Machine-learning estimates, not calculations

CuAu-I ordered InGaAs2 (P-4m2), first-neighbour pair formed by substitutional In on the As site and substitutional Fe on the Ga site, an ordered alloy
functional: estimated HSE06
energy lowering upon pairing, Fe_Ga(-1) + In_As(0) → Fe_Ga–In_As(-1): 0.81 eV

zinc-blende BAs, Cu at an interstitial site next to a single Sn atom replacing B
functional: ML-estimated HSE06
binding energy for E_F pinned at mid-gap: -0.37 eV

α-Al2O3, nearest-neighbor pair of an extra, interstitial O atom and a Li interstitial
functional: surrogate HSE06
complex binding energy for total charge -1: 1.45 eV

wurtzite GaN, S substituting for N in the first coordination shell of F at a site normally held by N
functional: estimated HSE06
neutral binding energy: 0.69 eV